Q: What does ML-r²SCAN+rVV10 give for C11H12N4O in Cc?
A: The electron effective mass is 6.2 m_e.